# Approximate values from a learned model for possibly hypothetical materials

ML-r2SCAN+rVV10 predicts that I4/mcm RbN3(100) on P-3m1 Tm2O2S(0001) (remark: this method failed a lab check) has a work of separation of 0.5 J m⁻².
ML-r2SCAN+rVV10 predicts that P6/mmm Li3N(10-10) on Fm-3m ZrO2(111), fit 2 (remark: this method failed a lab check) has a work of separation of 0.9 J m⁻².
ML-r2SCAN+rVV10 gives Fd-3m ZrMo2(111) on P-3m1 Ge2As2Te5(0001) (remark: this method failed a lab check) a work of separation of 3.0 J m⁻².
ML-r2SCAN+rVV10 predicts that the rhombohedral Sb(0001)/orthorhombic Y3Ge4(001) interface (remark: this method failed a lab check) has a work of separation of 1.0 J m⁻².